# Values estimated by a neural network (not first-principles results)

With ML-HSE06, we obtain for Ba2Sr2TeSeS2 (P-1) an ε_inf of 4.64.

Calculations on perovskite MnCaO3 (Pnma) with ML-r²SCANh yield an ε_inf of 7.11.

Calculations on SrLa2CrO6 (P-4) with ML-r²SCAN+U and HSE06 yield an ε_inf of 4.47.

With ML-HSE06, we obtain for GeSN (Cmcm) an ε_inf of 5.78.

Calculations on MnCr2Xe3Cl6F12 (P2_1/c) with ML-r²SCAN+U and HSE06 yield an ε_inf of 3.02.

With ML-r²SCAN, we obtain for NaBeAlS3 (Cc) an ε_inf of 4.14.

Calculations on NbPO4 (Cmcm) with ML-PBEsol+U yield an ε_inf of 4.60.

With ML-r²SCAN, we obtain for Ca4N2BrF (Pm) an ε_inf of 4.30.

With ML-r²SCAN, we obtain for NaVN2 (R3) a clamped-ion permittivity ε∞ computed with the r2SCAN functional of 7.53.

With ML-HSE06, we obtain for Y2BeAl2O7 (P-42_1m) an ε_inf of 3.19.

Calculations on Cs2TiSnW2O8(PO4)2 (P3) with ML-r²SCAN yield a clamped-ion permittivity ε∞ computed with the r2SCAN functional of 2.97.

Calculations on HgTeS3 (P3_1) with ML-HSE06 yield an ε_inf of 7.50.

With ML-HSE06, we obtain for Ba10Te5Se3S2 (Immm) an ε_inf of 4.94.

With ML-r²SCANh, we obtain for Sr2YNpO6 (P2_1/c) an ε_inf of 3.87.

With ML-r²SCAN, we obtain for NaBiTe2 (I4_1/amd) an ε_inf of 23.9.

Calculations on PdSiO4 (C2/m) with ML-HSE06 yield an ε_inf of 4.97.

With ML-r²SCAN and HSE06, we obtain for Nd2SrO4 (I4/mmm) an ε_inf of 3.81.

Calculations on Cd2SeS (Pna2_1) with ML-r²SCAN yield an ε_inf of 5.92.

With ML-r²SCAN and r²SCAN+rVV10, we obtain for Mn4TeS3 (Pmm2) an ε_inf of 6.71.

With ML-HSE06, we obtain for SrAg2HfSe3S (P1) an ε_inf of 6.78.

With ML-HSE06, we obtain for KAsS2 (R-3m) an ε_inf of 6.70.

With ML-HSE06, we obtain for Li2Ca4TiP2O12 (P1) an ε_inf of 2.99.

With ML-r²SCAN, we obtain for Zn2SiTe4 (I-42m) a clamped-ion permittivity ε∞ computed with the r2SCAN functional of 8.02.

Calculations on MnInF3 (P-1) with ML-HSE06 yield an ε_inf of 3.86.